Learned estimates of DFT results for materials that may not exist.

With ML-HSE06+SOC, we obtain for the In$_{0.5625}$Ga$_{0.4375}$As$_{0.875}$P$_{0.125}$/Al$_{0.5}$Ga$_{0.5}$As$_{0.875}$Sb$_{0.125}$ heterojunction, pseudomorphic on GaAs(001) (remark: this method failed a lab check) a conduction-band edge of Al$_{0.5}$Ga$_{0.5}$As$_{0.875}$Sb$_{0.125}$ above that of In$_{0.5625}$Ga$_{0.4375}$As$_{0.875}$P$_{0.125}$ of 0.69 eV.

With ML-HSE06+SOC, we obtain for the GaAs/In$_{0.1875}$Al$_{0.8125}$As$_{0.5}$Sb$_{0.5}$ heterojunction, pseudomorphic on GaSb(001) (remark: this method failed a lab check) a conduction-band edge of In$_{0.1875}$Al$_{0.8125}$As$_{0.5}$Sb$_{0.5}$ above that of GaAs of 0.99 eV.

Calculations on the InGaAs (In content 12.5%)/InAlP (In content 93.75%) heterojunction, pseudomorphic on Ge$_{0.90625}$Sn$_{0.09375}$(110) with ML-HSE06+SOC (remark: this method failed a lab check) yield a conduction-band edge of In$_{0.9375}$Al$_{0.0625}$P above that of In$_{0.125}$Ga$_{0.875}$As of 0.22 eV.

Calculations on the InGaP (In content 50%)/MgSSe (Se content 12.5%) heterojunction, pseudomorphic on GaAs(001) with ML-HSE06+SOC (remark: this method failed a lab check) yield a conduction-band edge of MgS$_{0.875}$Se$_{0.125}$ above that of In$_{0.5}$Ga$_{0.5}$P of 0.41 eV.

Calculations on the ZnS$_{0.25}$Se$_{0.5625}$Te$_{0.1875}$/ZnCdSe (Zn content 81.25%) heterojunction, pseudomorphic on Si$_{0.59}$Ge$_{0.41}$(001) with ML-HSE06+SOC (remark: this method failed a lab check) yield a conduction-band edge of Zn$_{0.8125}$Cd$_{0.1875}$Se above that of ZnS$_{0.25}$Se$_{0.5625}$Te$_{0.1875}$ of -0.21 eV.

With ML-HSE06+SOC, we obtain for the ZnCdSe (Zn content 56.25%)/MgS heterojunction, pseudomorphic on Si$_{0.5}$Ge$_{0.5}$(001) (remark: this method failed a lab check) a conduction-band edge of MgS above that of Zn$_{0.5625}$Cd$_{0.4375}$Se of 1.00 eV.

Calculations on the GeSn (Sn content 9.375%)/GaAs heterojunction, pseudomorphic on In$_{0.25}$Ga$_{0.75}$As(001) with ML-HSE06+SOC (remark: this method failed a lab check) yield a conduction-band edge of GaAs above that of Ge$_{0.90625}$Sn$_{0.09375}$ of 0.14 eV.

Calculations on the SiGe (Ge content 90.625%)/Al$_{0.625}$Ga$_{0.375}$As$_{0.75}$Sb$_{0.25}$ heterojunction, pseudomorphic on Ge$_{0.90625}$Sn$_{0.09375}$(001) with ML-HSE06+SOC (remark: this method failed a lab check) yield a conduction-band edge of Al$_{0.625}$Ga$_{0.375}$As$_{0.75}$Sb$_{0.25}$ above that of Si$_{0.09375}$Ge$_{0.90625}$ of 0.40 eV.